However they are worded, all statements below give machine-learned estimates of the named method's results, not calculations or measurements. Some random noise has been added.

Turning to the BaGe/Si(001) interface with Au at an interstitial site (remark: an idealized interface), the ML-predicted r2SCAN interface segregation energy amounts to about -3.3 eV.
The ML-predicted HSE06 value of the complex binding energy (sum of the two neutral formation energies minus that of the neutral pair) for the nearest-neighbour configuration of an interstitial Ru atom and one Ni atom in place of a host Be atom in BeO (P63mc) is about 2.8 eV.
Evaluating the defect binding energy (pair and separate parts all uncharged, positive means bound) for zinc-blende GaAs containing the Al_i defect and the Mn_i defect as nearest neighbours with ML-predicted HSE06 gives about 1.41 eV.
The table lists the ML-predicted r2SCAN interfacial dopant segregation energy for one H atom in an interstitial position at an interface site in the VGe2 (CrSi2 type)/SiGe(110) stack (remark: an idealized interface) as -1.6 eV.
The ML-predicted r2SCAN result for the interfacial work of separation (both surfaces relaxed, impurity retained by the one that binds it more strongly) of the Ag(111)/TaN-ended Ta2N(-12-11) (ε-Fe2N structure) stack with S at a dose of 2.9e14 cm^-2 between the layers (remark: not checked against measurements) is 1.0 J/m².
We consider the Cl interstitial trapped by a monovacancy with four Bi substituted in its first shell in Si (Fd-3m) (remark: all defects neutral), for which the ML-predicted HSE06 stepwise interstitial binding energy is 0.7 eV.
The ML-predicted r2SCAN+rVV10 prediction for the interfacial work of separation (both surfaces relaxed, impurity retained by the one that binds it more strongly) of the Cu(001)/N-ended TaN(0001) (tungsten carbide structure) boundary decorated with 2.9e14 F atoms per square centimetre (remark: this method has passed no lab check, and failed one on pairs that react) is 2.0 J/m2.
What does ML-predicted HSE06 give for the defect-pair binding energy of a defect pair in InGaZnO4 (P2/m) with S occupying one O site next to the Al-on-Ga substitution (remark: all defects neutral)? 0.5 eV.
Entry for SiO2(0001) (quartz structure) covered first with 4.9e14 Cr atoms per square centimetre and then with Co(0001) (remark: not checked against measurements): ML-predicted r2SCAN work of separation (relaxed, with the impurity staying on whichever surface gives the lower energy) = about 0.7 J/m2.
The predicted binding energy (separated minus paired, all defects neutral) for an interstitial N atom directly beside an extra vanadium atom between lattice sites in bulk hexagonal BN, using ML-predicted HSE06, is 3.45 eV.
The ML-predicted HSE06 number for the pair binding energy (energy of the isolated neutral defects minus that of the neutral pair) of an extra O atom between lattice sites as a nearest neighbour of an interstitial N atom in silicon is 0.9 eV.
Result for Au(111) on Ti-ended tetragonal perovskite-type PbTiO3(100) with 0.22 ML of O where the two meet (remark: not checked against measurements), ML-predicted r2SCAN level, relaxed work of adhesion: 0.77 J/m2.
Property: binding energy (drop in energy from two distant neutral defects to one neutral pair); system: the Be-on-Si substitution directly beside a single Ni atom replacing Si in silicon; ML-predicted HSE06 value: 0.22 eV.
For a system consisting of Si (Fd-3m) containing the S interstitial attached to a cluster of four P substituted next to a vacancy, the ML-predicted HSE06 trapping energy (energy released when the neutral cluster binds one more neutral interstitial) is 1.7 eV.
System: the P vacancy and one O atom in an interstitial position side by side in zinc-blende InP; functional: ML-predicted HSE06; pair dissociation energy (energy needed to split the neutral pair into isolated neutral defects): 3.0 eV.
The table lists the ML-predicted HSE06 binding energy for Al substituting for Ga and interstitial Mn on neighbouring sites in GaP (remark: all defects neutral) as 0.9 eV.
The ML-predicted HSE06 number for the binding energy (energy released when two neutral defects form a neutral pair) of a pair of adjacent defects in polar orthorhombic HfO2 comprising an interstitial vanadium atom and the Au interstitial is 2.8 eV.
